Surrogate-model predictions for materials that may not exist (not simulated directly)

1. a-Y<sub>31.6</sub>Ca<sub>10.5</sub>O<sub>57.9</sub>: ML-r2SCAN with HSE06's shift (remark: a learned potential made the glass; this method failed a lab check) refractive index n at λ = 633 nm 1.947
2. MgRh<sub>3</sub> (R-3m): ML-r²SCAN Debye temperature 395 K
3. TiSeO (R3m): ML-r2SCAN+rVV10 Young's modulus of elasticity 65 GPa
4. WC-type MoP(10-11) on trigonal Ag<sub>2</sub>F(10-10): ML-r2SCAN+rVV10 work function of the film minus that of the substrate -0.64 eV